Neural-network predictions

Compound; Space group; Method; Result
BaCuGa2; Cmcm; ML-DFT-r2SCAN; Curie–Weiss temperature 59 K
IrEu2LiO6; P21/c; ML-DFT-r2SCAN; ε″ (interband, 0.75 eV) 6.4